formula & space group & method & remark & minimal lattice thermal conductivity (k_min) [W/m-K] \\
\hline
Mn2ScBN & Cmcm & ML-r2SCAN & probably metallic, and in good metals electrons carry most of the heat & 1.91 \\
AsVF6 & R-3 & ML-r2SCAN+U & - & 0.787 \\
Be2AlN & P63/mmc & ML-r2SCAN & probably metallic, and in good metals electrons carry most of the heat & 2.89 \\
RuAuP4 & P2/m & ML-r2SCAN & probably metallic, and in good metals electrons carry most of the heat & 1.11 \\
Ga4CoPtY2 & Amm2 & ML-r2SCAN & probably metallic, and in good metals electrons carry most of the heat & 0.774 \\
SbHf3S6 & P-31c & ML-r2SCAN & probably metallic, and in good metals electrons carry most of the heat & 0.526 \\
Bi6O5Br8 & P2_1/m & ML-r2SCAN & - & 0.364 \\
InY3N & Cmcm & ML-r2SCAN & probably metallic, and in good metals electrons carry most of the heat & 0.777 \\
RuPdIr2Sn4Zn4Ca4 & Amm2 & ML-r2SCAN & probably metallic, and in good metals electrons carry most of the heat & 0.628 \\
BiNaCs & I4/mmm & ML-r2SCAN & probably metallic, and in good metals electrons carry most of the heat & 0.223 \\
Nb2GeSe4 & P2_1/c & ML-r2SCAN+rVV10 & probably metallic, and in good metals electrons carry most of the heat & 0.604 \\
Zn3MoY4 & I4/mmm & ML-r2SCAN & probably metallic, and in good metals electrons carry most of the heat & 0.651 \\
Sr6Te5S & C2/m & ML-r2SCAN+rVV10 & - & 0.439 \\
IrGdMgO6 & P-31c & ML-r2SCAN & probably metallic, and in good metals electrons carry most of the heat & 1.19 \\
NiPt6Al2 & Fmmm & ML-r2SCAN & probably metallic, and in good metals electrons carry most of the heat & 0.84 \\
ScMgAu4Zn2 & R-3m & ML-r2SCAN & probably metallic, and in good metals electrons carry most of the heat & 0.532 \\
BiInSe3 & R-3 & ML-r2SCAN+rVV10 & - & 0.367 \\
Al3TaTi4 & P4/mmm & ML-r2SCAN & probably metallic, and in good metals electrons carry most of the heat & 1.03 \\
Sr3TeO6 (strontium orthotellurate) & P2_1/c & ML-r2SCAN & - & 1.12 \\
Sr12Ag6Mg & Im-3 & ML-r2SCAN & probably metallic, and in good metals electrons carry most of the heat & 0.282 \\
Pt2ZrSi2 & P6_3mc & ML-r2SCAN & probably metallic, and in good metals electrons carry most of the heat & 0.83 \\
Mg8AsPdPt4 & P2 & ML-r2SCAN & probably metallic, and in good metals electrons carry most of the heat & 0.673 \\
LuFe2Ge2 & I4/mmm & ML-r2SCAN & probably metallic, and in good metals electrons carry most of the heat & 0.83 \\
Zn5CuNb2 & P4/mmm & ML-r2SCAN & probably metallic, and in good metals electrons carry most of the heat & 1.03 \\
Co4ErB & P6/mmm & ML-r2SCAN & probably metallic, and in good metals electrons carry most of the heat & 1.19 \\
ZnGeSiO5 & Pnnm & ML-r2SCAN & - & 1.59 \\
Ga8Y2Si & Amm2 & ML-r2SCAN & probably metallic, and in good metals electrons carry most of the heat & 0.754 \\
InZr5Ge3 & P6_3/mcm & ML-r2SCAN & probably metallic, and in good metals electrons carry most of the heat & 0.90 \\
LaAg12 & I4/mmm & ML-r2SCAN & probably metallic, and in good metals electrons carry most of the heat & 0.528 \\
AgYAlSe & R3m & ML-r2SCAN+rVV10 & probably metallic, and in good metals electrons carry most of the heat & 0.605 \\
Mg5MnPt6 & Immm & ML-r2SCAN & probably metallic, and in good metals electrons carry most of the heat & 0.827 \\
Al2Ca8Si & R3 & ML-r2SCAN & probably metallic, and in good metals electrons carry most of the heat & 0.612 \\